crystal; symmetry; case; theory; remark; trap level Et − Ev (0/−) [eV]
monoclinic SrTaF7; P2_1/m, no. 11; S atom occupying a F lattice site; ML-r2SCAN with HSE06 band edges; further charges may be stable; 4.88
trigonal H6Si4O5; P321, no. 150; O interstitial; ML-r2SCAN with HSE06 band edges; further charges may be stable; 3.76
monoclinic AgVO3; Cm, no. 8; Co atom occupying a vanadium lattice site; ML-hybrid DFT (HSE06); further charges may be stable; 0.75
LiSi2N3; Cmc21; Ti on Li's site; ML-DD-RSH-CAM; further charges may be stable; 6.06
Ag2FeSiS4; Pmn21; Ag on Fe's site; ML-DD-RSH-CAM; further charges may be stable; 1.40
orthorhombic LaLu2O3N; Pnma, no. 62; La interstitial; ML-DD-RSH-CAM; further charges may be stable; 3.46
monoclinic BiGaTe; Pm, no. 6; Bi-on-Te antisite; ML-hybrid DFT (HSE06); further charges may be stable; 0.21
monoclinic Al2O3; C2/m, no. 12; Sn atom occupying an Al lattice site; ML-r2SCAN with HSE06 band edges; further charges may be stable; 4.87
MgGeP2; I-42d; Ge vacancy; ML-hybrid DFT (HSE06); further charges may be stable; 1.89
tetragonal Th2COTe; I-4m2, no. 119; C-on-Th antisite; ML-hybrid DFT (HSE06); further charges may be stable; 1.00
Sr3GeO; Pnma; B on Ge's site; ML-hybrid DFT (HSE06); further charges may be stable; 0.32
trigonal GeSi2N4; P-3, no. 147; Si monovacancy; ML-hybrid DFT (HSE06); further charges may be stable; 2.22
orthorhombic SrIn2Se4; Fddd, no. 70; In-on-Sr antisite; ML-r2SCAN+rVV10 with HSE06 band edges; further charges may be stable; 1.28
monoclinic ZrO2; P2_1/c, no. 14; Ga atom occupying an O lattice site; ML-hybrid DFT (HSE06); further charges may be stable; 3.98
Sr3AlAs3; Cmce; Zn on Al's site; ML-hybrid DFT (HSE06); further charges may be stable; 0.16
Cu2Hg2O5; Pna21; Ac on Cu's site; ML-DD-RSH-CAM; further charges may be stable; 2.09
Tl3SrO3; C2/m; Sr on O's site; ML-hybrid DFT (HSE06); further charges may be stable; 1.26
tetragonal CaWO4; I4_1/a, no. 88; O interstitial; ML-r2SCAN with HSE06 band edges; further charges may be stable; 3.04
Ru2Si3; Pbcn; Ga on Si's site; ML-r2SCAN with HSE06 band edges; further charges may be stable; 0.00
monoclinic MgC2O4; P2_1/c, no. 14; C monovacancy; ML-hybrid DFT (HSE06); further charges may be stable; 3.50
cubic Y3Cu3P4; I-43d, no. 220; Cu monovacancy; ML-hybrid DFT (HSE06); further charges may be stable; 0.00
cubic SiAs4Se8; F-43m, no. 216; C atom occupying an As lattice site; ML-r2SCAN+rVV10 with HSE06 band edges; further charges may be stable; 0.28
HfO2; Pnma; N on O's site; ML-DD-RSH-CAM; further charges may be stable; 2.56
TbPtSb; F-43m; N on Sb's site; ML-r2SCAN with HSE06 band edges; "further charges may be stable; 4f levels left out"; 0.21
monoclinic YBiSe3; P2_1/m, no. 11; Sn atom occupying a Bi lattice site; ML-r2SCAN+rVV10 with HSE06 band edges; further charges may be stable; 0.86
rhombohedral Ba3W2O9; R-3c, no. 167; K atom occupying a Ba lattice site; ML-hybrid DFT (HSE06); further charges may be stable; 0.78
triclinic Nb3In2CuO12; P-1, no. 2; In monovacancy; ML-r2SCAN with HSE06 band edges; further charges may be stable; 1.05
orthorhombic SrInO2(SeO3)F; Pbca, no. 61; N atom occupying an O lattice site; ML-r2SCAN with HSE06 band edges; further charges may be stable; 2.72
orthorhombic BaAg2GeSe4; I222, no. 23; I atom occupying a Se lattice site; ML-r2SCAN+rVV10 with HSE06 band edges; further charges may be stable; 0.31
monoclinic TiSnO4; Cm, no. 8; Al atom occupying a Sn lattice site; ML-r2SCAN with HSE06 band edges; further charges may be stable; 0.71
orthorhombic LaMg2NbN4; Pmn2_1, no. 31; Cr atom occupying a Mg lattice site; ML-hybrid DFT (HSE06); further charges may be stable; 3.11
orthorhombic Na2SnSCl2; Imm2, no. 44; O atom occupying a Cl lattice site; ML-r2SCAN+rVV10 with HSE06 band edges; further charges may be stable; 0.11